Estimates for ideal, clean interfaces

surrogate r2SCAN+rVV10 run on SrAg5(10-10) (P6/mmm)/NbN(10-10) (P-6m2) finished: ideal work of separation (W_sep) = 1.9 J/m2
surrogate r2SCAN+rVV10 run on Zn(10-10) (P63/mmc)/V3B2(110) (P4/mbm) finished: ideal work of separation (W_sep) = 3.7 J/m2
surrogate r2SCAN+rVV10 run on Imm2 Cu2SnTe3(101) on P63/mmc Ti(0001) finished: ideal work of separation (W_sep) = 2.9 J/m2
surrogate r2SCAN+rVV10 run on HoRh(110) (Pm-3m)/KI(100) (Fm-3m) (remark: this method failed a lab check: work of separation) finished: ideal work of separation (W_sep) = 0.5 J/m2
surrogate r2SCAN+rVV10 run on I4/mmm TiAl3(001) on Fm-3m Ir(111) finished: ideal work of separation (W_sep) = 5.3 J/m2
surrogate r2SCAN+rVV10 run on MoP2(111) (Cmc21)/Hf5Si3(10-11) (P63/mcm) finished: ideal work of separation (W_sep) = 3.1 J/m2
surrogate r2SCAN+rVV10 run on WSi2(110) (I4/mmm)/Nb2AlC(0001) (P63/mmc) finished: ideal work of separation (W_sep) = 5.1 J/m2
surrogate r2SCAN+rVV10 run on Y3Ge5(011) (Fdd2)/BaSrTi2O6(110) (I4mm) [perovskite (100)] (remark: this method failed a lab check: work of separation) finished: ideal work of separation (W_sep) = 2 J/m2